# Approximate values from a learned model for real and hypothetical materials (not calculations)

[ML-r2SCAN+rVV10] film of hexagonal MoP(0001) on hexagonal Zr5Al3C(10-10): shortest distance across = 2.48 Å
[ML-r2SCAN+rVV10] film of cubic Na(111) on rhombohedral Ba2NF(0001): shortest distance across = 2.39 Å
[ML-r2SCAN+rVV10] Pm-3m Cu3Au(100) on P21/c NdS2(100): shortest distance across = 2.31 Å
[ML-r2SCAN+rVV10] film of cubic SrF2(110) on trigonal Ag2BaS2(10-11): shortest distance across = 2.54 Å
[ML-r2SCAN+rVV10] film of tetragonal HfO2(100) on orthorhombic CrB(111): shortest distance across = 1.61 Å
[ML-r2SCAN+rVV10] film of tetragonal CoSn2(110) on rhombohedral KPrS2(10-14): shortest distance across = 2.45 Å
[ML-r2SCAN+rVV10] film of hexagonal ZnO(0001)A on monoclinic LaVO4(011): shortest distance across = 1.97 Å
[ML-r2SCAN+rVV10] film of cubic SrMg(100) on cubic ScRh3(100): shortest distance across = 2.54 Å
[ML-r2SCAN+rVV10] Pm-3m YMg(100) on I-43d Y2C3(100): shortest distance across = 2.33 Å
[ML-r2SCAN+rVV10] film of W(100) [Pm-3n] on rhombohedral Bi2Se3(0001): shortest distance across = 2.53 Å
[ML-r2SCAN+rVV10] film of rhombohedral GeSb2Te4(0001) on tetragonal BaTiO3(100), lattice match 4: shortest distance across = 3.12 Å
[ML-r2SCAN+rVV10] film of tetragonal TaNi2(001) on rhombohedral InBO3(10-14): shortest distance across = 1.92 Å
[ML-r2SCAN+rVV10] P4/nmm BaHCl(001) on Fd-3m ZnGa2O4(110), fit 2: shortest distance across = 2.33 Å
[ML-r2SCAN+rVV10] film of cubic Al(110) on cubic V3Si(100), lattice match 3: shortest distance across = 2.46 Å
[ML-r2SCAN+rVV10] film of tetragonal LaOCl(001) on tetragonal InPS4(100): shortest distance across = 3.17 Å
[ML-r2SCAN+rVV10] film of cubic LuNiSb(110) on tetragonal Ba2ZrS4(001): shortest distance across = 2.35 Å
[ML-r2SCAN+rVV10] film of cubic SrTe(100) on cubic RbBr(100), lattice match 2: shortest distance across = 3.28 Å
[ML-r2SCAN+rVV10] film of cubic PtIn2(111) on orthorhombic SrBi2Ta2O9(110), lattice match 3: shortest distance across = 2.17 Å
[ML-r2SCAN+rVV10] Fm-3m HfC(100) on P4/nmm ThOTe(001): shortest distance across = 3.15 Å
[ML-r2SCAN+rVV10] film of hexagonal Zr(10-10) on tetragonal Zr3Te(110): shortest distance across = 2.83 Å
[ML-r2SCAN+rVV10] film of cubic ScPd3(100) on monoclinic La2Si2O7(001): shortest distance across = 2.05 Å
[ML-r2SCAN+rVV10] film of rhombohedral CdCl2(0001) on hexagonal Pd2Si(11-21): shortest distance across = 2.94 Å
[ML-r2SCAN+rVV10] P21/c XeF4(11-1) on Fd-3m Ge(100), fit 2: shortest distance across = 1.68 Å
[ML-r2SCAN+rVV10] film of orthorhombic Ag3Sn(100) on tetragonal MgSb2O6(101): shortest distance across = 2.09 Å
[ML-r2SCAN+rVV10] Fm-3m Li2S(111) on P63/mmc MoSe2(0001), fit 2: shortest distance across = 2.89 Å
[ML-r2SCAN+rVV10] Pnma BiCuS2(100) on P4mm BaTiO3(110): shortest distance across = 2.12 Å
[ML-r2SCAN+rVV10] film of cubic NaBr(100) on orthorhombic TlI(001): shortest distance across = 3.17 Å
[ML-r2SCAN+rVV10] film of cubic MgAg(110) on cubic Cu(110), lattice match 3: shortest distance across = 2.51 Å
[ML-r2SCAN+rVV10] P-3m1 BaMg2P2(0001) on P21/c NdCuS2(001): shortest distance across = 2.37 Å
[ML-r2SCAN+rVV10] Cmc21 HfGeTe4(010) on I-42d CuInS2(101), fit 2: shortest distance across = 2.68 Å
[ML-r2SCAN+rVV10] Pbam PbZrO3(100) on R-3m B13C2(01-12): shortest distance across = 1.43 Å
[ML-r2SCAN+rVV10] P42/nmc ZrO2(100) on Fm-3m Li2S(111): shortest distance across = 1.86 Å